These calculated values have been blurred a little, so none is exact

* hexagonal BN, V_{N}–Be_{B} complex: approximate HSE06 charge-state transition level (0/-1) referenced to the VBM 4.11 eV
* zinc-blende GaAs [F-43m, no. 216], Ga_{As}–Be_{Ga} complex: approximate HSE06 charge-state transition level (+1/0) referenced to the VBM 0.1 eV
* HfO2 [Pca21], W on Hf's site: approximate HSE06 (remark: some electrons of W_Hf(-4) may be the host's own) charge-state transition level (-3/-4) referenced to the VBM 5.76 eV
* 4H-SiC [P63mc], B on C's site next to Mg on Si's site: approximate HSE06 (remark: B_C–Mg_Si can rearrange into a lower defect) charge-state transition level (-1/-2) referenced to the VBM 2.07 eV